Machine-learning estimates.

We ran ML-HSE06 on NiV₃S₈·4H₂O (P-1) and found that its predicted band gap is 1.16 eV. When Nb₃MgLiO₆ (P6₃22) is calculated with an ML model of an optimally tuned hybrid with spin-orbit coupling, the predicted band gap is 2.43 eV. When Hf₂InScAg₂Se₈ (P222₁) is calculated with ML-HSE06, the predicted band gap is 1.36 eV. When WAg₂O₂F₄ (P-1) is calculated with ML-HSE06, the predicted band gap is 3.78 eV.